Read every value below as a machine-learned estimate of what the stated method would give, not as a calculation or measurement. Some random noise has been added.

[ML-predicted HSE06] The pairing energy for neutral pair from neutral constituents (> 0 is attractive) for a substitutional Pd dopant paired with interstitial Cl in elemental silicon-I is about 1.40 eV.
[ML-predicted HSE06] The pair binding energy for neutral defects (energy released on pairing) for the vacancy–Cu complex (V_Si–Cuᵢ) in Si (silicon) is 3.18 eV.
ML-predicted HSE06 | Y_Si-La_Ge in zinc blende SiGe (ordered alloy structure) | binding energy (neutral defects, energy cost of separating the pair) | 2.6 eV
When a Li substitutional on Ge neighboring a Zr interstitial in zincblende Si0.5Ge0.5 (compositionally ordered alloy) is treated with ML-predicted HSE06, the binding energy of the complex (neutral defects, energy cost of separating the pair) is 2.58 eV.
This section concerns interstitial H next to interstitial Li in zinc-blende SiGe (F-43m, an ordered alloy), whose binding energy (positive if they attract) (between neutral defects) in ML-predicted HSE06 is 0.6 eV.
Our ML-predicted HSE06 estimate of the association energy (energy cost of separating the pair) for neutral pair from neutral constituents for a Zr–Na defect pair (Zr_i–Na_Si) in silicon-I is 2.8 eV.
The ML-predicted HSE06 number for the interstitial-to-cluster binding energy of an interstitial zirconium atom attached to the vacancy-dopant cluster C2V in diamond cubic elemental silicon (Fd-3m) (remark: all defects neutral) is 5.23 eV.
When a complex of one vacancy and three Sb and one Mg on adjoining lattice sites in Si is treated with ML-predicted HSE06, the total complex binding energy (summed formation energies of the neutral constituents minus that of the neutral cluster) is 7.04 eV.
ML-predicted HSE06 | a vacancy decorated with one Te on adjacent substitutional sites in diamond-cubic germanium after capturing the copper interstitial | trap binding energy (last interstitial only, all species neutral, positive if trapped) | about 3.41 eV
The ML-predicted HSE06 result for the complex binding energy (positive if bound) for neutral defects of Ni on Ge's site next to interstitial W in zinc-blende SiGe (F-43m, an ordered alloy) is 1.31 eV.
The ML-predicted HSE06 binding energy (positive if they attract) (between neutral defects) for a vanadium-on-Si substitution paired with Na in an interstitial position in zincblende Si<sub>0.5</sub>Ge<sub>0.5</sub> (ordered mixed crystal) is 1.0 eV.
As for a substitutional chromium impurity paired with a substitutional chlorine impurity in diamond cubic silicon, the pairing energy (energy released on pairing) for neutral pair from neutral constituents with ML-predicted HSE06 comes out at about 2.3 eV.
The value we adopt for the ML-predicted HSE06 binding energy of the complex (neutral pair from neutral constituents, positive = bound) of a Fe(Ge)-Co(i) pair in diamond-cubic Ge (Fd-3m, cubic) is about 1.1 eV.
What does ML-predicted HSE06 give for the trapping energy (energy released when the neutral cluster binds one more neutral interstitial) of a vacancy whose nearest neighbours include three Al in diamond-cubic Ge (Fd-3m) after capturing the boron interstitial? about 4.94 eV.
